These calculated values have been blurred a little, so none is exact

Compound, Space group, Case, Functional, Remark, Result
sphalerite ZnTe, -, H_i-H_i complex, approximate HSE06, -, binding energy of the 0 complex 2.5 eV
ferroelectric orthorhombic HfO2, -, H_i interstitial next to an oxygen interstitial, approximate HSE06, -, binding energy (positive if they attract) (H_i(+1) + O_i(0) → H_i–O_i(+1)) 0.44 eV
quartz (SiO2), P3221, Mg on Si's site next to interstitial K, approximate HSE06, -, binding energy (positive if they attract) (Mg_Si(-2) + K_i(+1) → Mg_Si–K_i(-1)) 2.67 eV
monoclinic ZrO2, -, nearest-neighbor pair of a Hf_Zr substitution and C substituting for O, approximate HSE06, -, pair binding energy at total charge +1 0.08 eV
cubic Sc2O3, Ia-3, Mg_Sc-V_O pair, approximate HSE06, -, reaction energy gain for Mg_Sc(-1) + v_O(+2) → Mg_Sc–v_O(+1) 0.75 eV
HfZrO4, Pc, "La on Zr's site next to W on Hf's site, an ordered alloy", approximate HSE06, -, binding energy (positive if they attract) (La_Zr(-1) + W_Hf(+2) → La_Zr–W_Hf(+1)) 0.73 eV
YF3, -, "Mo on interstitial sites, q = +2, orthorhombic, unpaired electrons: 2", approximate HSE06, -, hopping barrier for long-range diffusion (along [0 1 0]) 2.43 eV
wurtzite GaN, -, Ca_Ga with a neighbouring V_Ga in the -4 charge state, approximate r2SCAN, "The guest and the vacancy have formal charges of one sign, so they may repel, and be kept together only by the definition", migration barrier (within the (0 0 1) plane) 2.58 eV
TaN, -, "Ni_Ta + V_Ta complex, WC-type", approximate r2SCAN, -, migration barrier (within the (0 0 1) plane) 2.91 eV
InP, F-43m, "-2 state of the Si_In–V_In complex, zinc-blende", approximate r2SCAN, -, kinetic barrier to long-range diffusion (in all three dimensions) 2.75 eV
GaP, F-43m, "interstitial F atoms [-1], zinc-blende", approximate HSE06, -, migration barrier (in all three dimensions) 0.98 eV
corundum (Al2O3), -, Ge_Al-Zr_Al complex, approximate HSE06, -, binding energy of the pair in charge state -2 0.96 eV
h-BN, -, substitutional Si on the B sublattice beside an Al atom occupying a B site, approximate HSE06, -, binding energy (positive if they attract) (between neutral defects) 0.22 eV
"crystalline InGaZnO4, with Ga and Zn ordered in rows", -, Sn on Ga's site next to Sn on In's site, approximate HSE06, -, binding energy with pair and constituents neutral -0.39 eV
β-Ga2O3, -, complex of Fe on the Ga site and substitutional Hf on the Ga sublattice, approximate HSE06, -, complex binding energy with E_F at mid-gap -0.07 eV
rhombohedral LaAlO3, R-3c, single Al vacancy directly beside H at an interstitial site, approximate HSE06, the host may rearrange around v_Al–H_i(+2); the host may rearrange around v_Al(+2); a lower state of v_Al(+2) may be missing, binding energy evaluated at the valence band's top 1.5 eV
GaAs, -, "N atom at an interstitial site with charge 0, zinc-blende, unpaired electrons: 1", approximate r2SCAN, -, migration barrier (in all three dimensions) 1.3 eV
zinc-blende ZnSe, -, substitutional N on the Se site directly beside the V_Zn defect, approximate HSE06, the host may rearrange around N_Se–v_Zn(+1); N_Se–v_Zn can rearrange into a lower defect, "+1/-2 level, VBM-referenced 0.5 eV"
diamond (C), -, As_C-S_C pair, approximate HSE06, -, fixed-charge binding energy for As_C(+1) + S_C(+1) → As_C–S_C(+2) -1.66 eV
bixbyite Y2O3, -, "Pd_i, q = 0", approximate r2SCAN, -, migration energy (in all three dimensions) 0.53 eV
Ta, Im-3m, "Mn migration by the vacancy mechanism, bcc, on Ta's site, paired with a vacancy of Ta", approximate r2SCAN, -, kinetic barrier to long-range diffusion (in all three dimensions) 1.3 eV
4H-SiC, P63mc, nearest-neighbour pair of the S_C substitutional defect and one Ga atom in place of a host Si atom, approximate HSE06, -, fixed-charge binding energy for Ga_Si(-1) + S_C(+2) → Ga_Si–S_C(+1) 1.51 eV
wurtzite AlN, P63mc, Sc at an Al site beside Ga substituting for Al, approximate HSE06, -, binding energy evaluated at the conduction band's bottom 0.02 eV
c-Si, -, 1NN complex of one C atom in place of a host Si atom with a vacancy left by a missing Si atom, approximate HSE06, -, binding energy for E_F pinned at the valence band's top -0.01 eV
ZnS, F-43m, "interstitially diffusing Ru with charge 0, zinc-blende, unpaired electrons: 2", approximate r2SCAN, -, diffusion barrier (in all three dimensions) 0.51 eV
CuAu-I ordered InGaAs2, -, "nearest-neighbor pair of a vacant As site and a Si_Ga substitution, an ordered alloy", approximate HSE06, -, transition level for +2/+1 relative to the VBM 0.26 eV
CdTe, F-43m, "Cu hopping via vacancies, zinc-blende, on Cd's site, paired with a vacancy of Cd, charge -3", approximate r2SCAN, "The guest and the vacancy have formal charges of one sign, so they may repel, and be kept together only by the definition", long-range migration barrier (in all three dimensions) 1.24 eV
"SiGe, ordered as zinc blende (the real alloy is random)", -, one B atom in place of a host Si atom and an empty Ge lattice site side by side, approximate HSE06, B_Si–v_Ge(0) can rearrange into a lower defect; B_Si–v_Ge(-1) can rearrange into a lower defect, E(0/-1) − E_VBM 0.53 eV
tetragonal SrTiO3, -, S substituting O and migrating via a O vacancy [+2], approximate r2SCAN, -, rate-limiting migration barrier (in all three dimensions) 0.89 eV
In2O3, Ia-3, "interstitial Mg atoms with charge +2, bixbyite", approximate r2SCAN, -, migration barrier (in all three dimensions) 1.11 eV
bcc Mo, -, Mn on Mo moving with a neighbouring V_Mo, approximate r2SCAN, -, energy barrier for diffusion (excluding formation) (in all three dimensions) 1.87 eV
hexagonal La2O3, -, F_O substitutional defect next to a single O vacancy, approximate HSE06, -, -2/-3 thermodynamic level below the CBM 0.88 eV